ML-HSE06 hybrid DFT gives RuSr3N3 (space group Cmcm) an estimated band gap of 0.70 eV.